Compound & Space group & Case & Theory & Remark & Result \\
\hline
ZnSnP2 & I-42d & Li(Zn) center & ML-DD-RSH-CAM & further charges may be stable & (0/−) thermodynamic transition level above the valence band edge 0.01 eV \\
non-crystalline TiSiLaGeOx (Ti:Si:La:Ge = 74:15:6:5) & - & - & ML-r2SCAN+rVV10 & a learned potential made the glass & Young's modulus 104 GPa \\